Estimates for ideal, clean interfaces

- R-3m TlBiTe2(10-14) on top of Fm-3m CeO2(111): ML-predicted r2SCAN+rVV10 work of separation 0.5 J/m²